Machine-learning estimates for materials that may not exist:

According to ML-r²SCAN, the (321) surface of AgCo3Ti4O12 (Im-3) has a γ_surf of 1.2 J/m².
According to ML-r²SCAN, Ga/Al site exchange in aluminum vanadium gallium fluoride (AlV10Ga3F52) (C2/c, #15) (charge: 0) has a formation energy of a close antisite pair of 0.0 eV.
At the ML-r2SCAN+rVV10 level, amorphous Sb8Te51Se41 (remark: a learned potential made the glass) shows a modulus of elasticity in tension of 18 GPa.
At the ML-r2SCAN+rVV10 level, Mo9H10BrNO (Cc, #9) shows an electron effective mass m* of 4 mₑ.
According to ML-r2SCAN+D4, yttrium gallium sulfide (Y3GaS2) (Immm, #71) has a shear modulus of 51 GPa.
According to an ML model of a dielectric-dependent hybrid + spin-orbit coupling, β-Al0.25In0.25Ga1.5O3/β-Al0.75In0.5Ga0.75O3 on β-Ga2O3(001) (remark: this method failed a lab check) has a valence band offset of β-Al0.25In0.25Ga1.5O3 with respect to β-Al0.75In0.5Ga0.75O3 of -0.1 eV.
At the ML-r²SCAN level, neutral V_O in silver iron oxide (Ag3FeO4) (R3c, #161) (in the oxygen-rich limit) shows a defect formation energy of 1.0 eV.
At the ML-PBE0 level, Ta8Ti7O32As (I-4, #82) shows an estimated band gap E_g of 1.6 eV.
According to ML-r²SCAN, a Sc3Sr/a-ZrO2 gate stack, interfacial oxygen 4.5 nm⁻² (remark: a learned potential made the glass; this method failed a lab check) has an effective work function of the metal on the dielectric of 3.5 eV.
At the ML-r²SCAN level, sodium osmium oxide (Na2OsO5) (Cc, #9) shows a shear modulus of 17 GPa.
According to ML-RPBE, a (001)-oriented surface of Nd-Pt-Al compound Nd2Pt2Al (Immm, #71) has a CO adsorption energy (RPBE) of -1.1 eV.
At the ML-HSE level, a (13-3)-oriented surface of calcium hafnium oxide (Ca2Hf7O16) (Cc, #9) (from the bulk band edges) shows an ionization potential (IP) of 7.6 eV.
According to ML-r²SCAN, a (110)-oriented surface of scandium molybdenum oxide (Sc2MoO5) (Pmm2, #25) has a WF of 4.0 eV.
At the ML-r²SCAN level, yttrium aluminum tungsten oxide (YAlWO6) (P-31c, #163) (temp. 300 K) shows a lattice contribution to thermal conductivity in the isotopically pure limit of 6 W/m·K.
At the ML-HSE06 + spin-orbit coupling level, the interface of GaAs with Al0.75Ga0.25As0.75P0.25 on a (001) Si0.75Ge0.25 substrate (remark: this method failed a lab check) shows a valence band offset of GaAs with respect to Al0.75Ga0.25As0.75P0.25 of 0.6 eV.
At the ML-r2SCAN+D3 level, a-Se0.4As0.33Te0.17Si0.1 (remark: a learned potential made the glass) shows an estimated E_g excluding tail states of 1.5 eV.
According to an ML model of a learned potential, a-Se0.52Si0.3As0.18 has a ρ_mass of 3.3 g/cc.
At the ML-HSE level, Cu2CaSiTe4 (F222) shows an estimated band gap E_g of 1.2 eV.
At the ML-r2SCAN, quasi-harmonic to first order level, scandium nitride (Sc5N4) (R-3m, #166) shows a direction-averaged linear expansion coefficient α_L(300 K) computed with the r2SCAN functional of 7 ppm/°C.
At the ML-r2SCAN with HSE06 band edges level, O-terminated diamond(111) covered by Gd5Si3 (remark: this method failed a lab check; 4f levels left out) shows an n-type Schottky barrier of 3.6 eV.
According to ML-HSE, a-Si0.95Y0.05O1.98 (remark: a learned potential made the glass) has an estimated band gap E_g including band-tail states of 6.3 eV.
At the ML-r2SCAN+rVV10 level, monolayer WSi2N4/Hf(10-10) shows a work per unit area to rigidly separate the interface of 0.6 J/m².
At the ML-PBEsol+U level, Ge3VS8F48 (P-1, #2) shows a static k value of 5.0.
According to ML-r2SCAN+rVV10, body-centered tetragonal In(110)/hexagonal Pt2Ge(10-11) (remark: this method failed a lab check) has a work of separation of 2.3 J/m².